Surrogate-model predictions for materials that may not exist:

With ML-DFT-r2SCAN, we obtain for Ga3Tc10GeMo4 (P1, no. 1) a resistivity ρ at 300 K of 69 uOhm cm. With ML-DFT-r2SCAN, we obtain for La5Ta2N6 (C2/m, no. 12) a resistivity ρ at 300 K of 71 uOhm cm.